Machine-learning estimates, not calculations

Task: estimate the ML-predicted r2SCAN+rVV10 result for orthorhombic SrBi2Ta2O9(100) deposited on rhombohedral La4Ti3O12(10-14).
Answer: work of separation 1.8 J/m²

Q: What does ML-predicted r2SCAN+rVV10 give for cubic Ca(100) deposited on hexagonal ZrTe(11-20)?
A: The work of separation is 1.4 J/m².

Task: estimate the ML-predicted r2SCAN+rVV10 result for hexagonal ScB2(0001) deposited on trigonal Ge2As2Te5(0001) (remark: this method failed a lab check: work of separation).
Answer: work of separation 2 J/m²

Q: What does ML-predicted r2SCAN+rVV10 give for rhombohedral Pt2Te3(0001) deposited on tetragonal K2PtCl4(100) (remark: this method failed a lab check: work of separation)?
A: The work of separation is 0.2 J/m².

Task: estimate the ML-predicted r2SCAN+rVV10 result for cubic Fe4N(111) deposited on rhombohedral TlSbTe2(0001) (remark: this method failed a lab check: work of separation).
Answer: work of separation 0.7 J/m²

Task: estimate the ML-predicted r2SCAN+rVV10 result for cubic NbRh3(110) deposited on cubic Ge(110) (remark: this method failed a lab check: work of separation).
Answer: work of separation 4.6 J/m²

Q: What does ML-predicted r2SCAN+rVV10 give for cubic V3Sb(100) deposited on cubic K2Te(111) (remark: this method failed a lab check: work of separation)?
A: The work of separation is 0.8 J/m².

Q: What does ML-predicted r2SCAN+rVV10 give for tetragonal V3B2(110) deposited on cubic Mo3Si(110)?
A: The work of separation is 5.4 J/m².

Task: estimate the ML-predicted r2SCAN+rVV10 result for hexagonal Pd2Si(10-10) deposited on hexagonal LaCu2(10-11).
Answer: work of separation 2.7 J/m²

Q: What does ML-predicted r2SCAN+rVV10 give for cubic YB12(111) deposited on hexagonal Ti(0001)?
A: The work of separation is 8.7 J/m².

Q: What does ML-predicted r2SCAN+rVV10 give for the La(001)/rutile-type TiO2(100) interface (remark: this method failed a lab check: a work of adhesion's change between two substrates)?
A: The work of separation is 1.9 J/m².

Q: What does ML-predicted r2SCAN+rVV10 give for R-3m BaNiF6(11-20) on Pna21 CdP2(110)?
A: The work of separation is 1 J/m².

Task: estimate the ML-predicted r2SCAN+rVV10 result for La(001) on Si-ended Mo3Si(110) (A15 structure) (remark: this method has passed no lab check, and failed one on pairs that react).
Answer: work of separation 2.8 J/m²

Q: What does ML-predicted r2SCAN+rVV10 give for F-43m LiZnP(110) on Pmmn CrSBr(001)?
A: The work of separation is 0.2 J/m².

Q: What does ML-predicted r2SCAN+rVV10 give for Hf(0001) on NbN(001) (rock salt structure) (remark: this method has passed no lab check, and failed one on pairs that react)?
A: The work of separation is 3.1 J/m².

Task: estimate the ML-predicted r2SCAN+rVV10 result for F-43m ZnS(100) on Fm-3m CeO2(110).
Answer: work of separation 1 J/m²

Q: What does ML-predicted r2SCAN+rVV10 give for orthorhombic Hf3AlN(010) deposited on hexagonal Ti2GaN(0001)?
A: The work of separation is 4 J/m².

Task: estimate the ML-predicted r2SCAN+rVV10 result for cubic Nb(110) deposited on W(111) [Im-3m].
Answer: work of separation 4.8 J/m²

Q: What does ML-predicted r2SCAN+rVV10 give for W(110) [Im-3m] deposited on tetragonal HfSiO4(110) (remark: this method failed a lab check: work of separation)?
A: The work of separation is 1.7 J/m².

Q: What does ML-predicted r2SCAN+rVV10 give for Cmcm ZrSi2(010) on P4/mbm YB4(001)?
A: The work of separation is 4.6 J/m².

Q: What does ML-predicted r2SCAN+rVV10 give for Fm-3m Co2MnSi(211) on Pm-3m TbMg(100)?
A: The work of separation is 3.3 J/m².

Task: estimate the ML-predicted r2SCAN+rVV10 result for TaN(10-10) [P-6m2] deposited on orthorhombic V2C(110).
Answer: work of separation 3.6 J/m²

Task: estimate the ML-predicted r2SCAN+rVV10 result for cubic SrHg(111) deposited on cubic TbAs(100).
Answer: work of separation 1.2 J/m²

Task: estimate the ML-predicted r2SCAN+rVV10 result for I4/mcm Cr5B3(101) on P-4m2 Ga2AsP(100) [zincblende (110)] (remark: this method failed a lab check: work of separation).
Answer: work of separation 2.9 J/m²